Estimated by a model fitted to DFT

When a single Na interstitial immediately neighbouring the Si monovacancy in sinoite (Si2N2O) is calculated with surrogate HSE06 (remark: shallow levels aren't counted), the CBM-referenced depth of ε(-2/-3) is 2.86 eV. When a complex of an Al_Cu substitution and nitrogen in place of one oxygen atom in Cu2O (Pn-3m) is calculated with ML-predicted HSE06 (remark: shallow levels aren't counted), the +1/-1 level relative to the VBM is 1.9 eV.